formula & method & remark & conduction band lineup (second layer measured from the first layer) [eV] \\
\hline
Ba0.5Ca0.5Hf0.25Ti0.75O3/LaScO3 on PbZr0.25Ti0.75O3(001) & an ML model of a dielectric-dependent hybrid + spin-orbit coupling & this method failed a lab check & 2.71 \\
β-Al₀.₇₅In₀.₅Ga₀.₇₅O₃–β-Ga₁.₅Al₀.₅O₃ heterointerface on β-Al₁.₂₅Ga₀.₇₅O₃(010) & an ML model of a dielectric-dependent hybrid + spin-orbit coupling & this method failed a lab check & 0.69 \\
YLuO₃–LaScO₃ heterointerface on BaSnO₃(001) & an ML model of a dielectric-dependent hybrid + spin-orbit coupling & this method failed a lab check & -0.50 \\
Sr0.5Ca0.5Zr0.75Sn0.25O3/SrHf0.75Ti0.25O3 on KNb0.5Sb0.5O3(001) & an ML model of a dielectric-dependent hybrid + spin-orbit coupling & this method failed a lab check & -1.21 \\
NaSb₀.₇₅Ta₀.₂₅O₃–KTaO₃ heterointerface on BaSnO₃(001) & an ML model of a dielectric-dependent hybrid + spin-orbit coupling & this method failed a lab check & 0.67 \\
PbZrO₃–SrHfO₃ heterointerface on BaHf₀.₇₅Sn₀.₂₅O₃(001) & an ML model of a dielectric-dependent hybrid + spin-orbit coupling & this method failed a lab check & 1.75 \\
β-Ga₁.₇₅Al₀.₂₅O₃–β-Ga₁.₅In₀.₅O₃ heterointerface on β-Ga₂O₃(001) & an ML model of a dielectric-dependent hybrid + spin-orbit coupling & this method failed a lab check & -0.53 \\
β-Ga2O3/β-AlGaO3 on β-Al0.25In0.25Ga1.5O3(010) & an ML model of a dielectric-dependent hybrid + spin-orbit coupling & this method failed a lab check & 1.04 \\
BaGe₀.₅Sn₀.₅O₃–YScO₃ heterointerface on BaSn₀.₅Ge₀.₅O₃(001) & an ML model of a dielectric-dependent hybrid + spin-orbit coupling & this method failed a lab check & 3.95 \\
Sr₀.₅Ba₀.₅TiO₃–YLu₀.₇₅Ga₀.₂₅O₃ heterointerface on BaSnO₃(001) & an ML model of a dielectric-dependent hybrid + spin-orbit coupling & this method failed a lab check & 2.62 \\
KNbO₃–LaSc₀.₂₅Ga₀.₇₅O₃ heterointerface on LaGa₀.₇₅Sc₀.₂₅O₃(001) & an ML model of a dielectric-dependent hybrid + spin-orbit coupling & this method failed a lab check & 3.48 \\
β-Ga₂O₃–β-Ga₀.₅Al₁.₅O₃ heterointerface on β-AlIn₀.₅Ga₀.₅O₃(010) & an ML model of a dielectric-dependent hybrid + spin-orbit coupling & this method failed a lab check & 1.41 \\
PbTiO₃–LaSc₀.₅Al₀.₅O₃ heterointerface on KTa₀.₅Nb₀.₅O₃(001) & an ML model of a dielectric-dependent hybrid + spin-orbit coupling & this method failed a lab check & 2.82 \\
KTaO3/SrHf0.25Ti0.75O3 on SrZr0.5Hf0.5O3(001) & an ML model of a dielectric-dependent hybrid + spin-orbit coupling & this method failed a lab check & 0.03 \\
β-AlGaO₃–β-Al₀.₇₅In₀.₅Ga₀.₇₅O₃ heterointerface on β-Al₀.₇₅In₀.₅Ga₀.₇₅O₃(2̄01) & an ML model of a dielectric-dependent hybrid + spin-orbit coupling & this method failed a lab check & -0.46 \\
Sr₀.₅Pb₀.₅Hf₀.₂₅Ti₀.₇₅O₃–CaHfO₃ heterointerface on BaSnO₃(001) & an ML model of a dielectric-dependent hybrid + spin-orbit coupling & this method failed a lab check & 2.55 \\
BaTi₀.₇₅Sn₀.₂₅O₃–YScO₃ heterointerface on LaScO₃(001) & an ML model of a dielectric-dependent hybrid + spin-orbit coupling & this method failed a lab check & 2.95 \\
β-Ga₁.₅Al₀.₅O₃–β-Ga₀.₇₅Al₁.₂₅O₃ heterointerface on β-Al₀.₂₅Ga₁.₇₅O₃(001) & an ML model of a dielectric-dependent hybrid + spin-orbit coupling & this method failed a lab check & 0.73 \\
β-Al0.5In0.25Ga1.25O3/β-Al1.25In0.5Ga0.25O3 on β-AlIn0.5Ga0.5O3(010) & an ML model of a dielectric-dependent hybrid + spin-orbit coupling & this method failed a lab check & 0.20 \\
β-Ga₁.₂₅Al₀.₇₅O₃–β-AlGa₀.₅In₀.₅O₃ heterointerface on β-Ga₂O₃(2̄01) & an ML model of a dielectric-dependent hybrid + spin-orbit coupling & this method failed a lab check & -0.28 \\
PbSnO₃–LaIn₀.₅Sc₀.₅O₃ heterointerface on SrTiO₃(001) & an ML model of a dielectric-dependent hybrid + spin-orbit coupling & this method failed a lab check & 2.88 \\
β-In₀.₂₅Al₀.₇₅GaO₃–β-Al₁.₂₅In₀.₅Ga₀.₂₅O₃ heterointerface on β-Al₁.₅Ga₀.₅O₃(001) & an ML model of a dielectric-dependent hybrid + spin-orbit coupling & this method failed a lab check & -0.06 \\
KSbO3/Ba0.5Pb0.5Hf0.75Ti0.25O3 on KNbO3(001) & an ML model of a dielectric-dependent hybrid + spin-orbit coupling & this method failed a lab check & 3.26 \\
SrZrO3/YScO3 on LaScO3(001) & an ML model of a dielectric-dependent hybrid + spin-orbit coupling & this method failed a lab check & 1.05 \\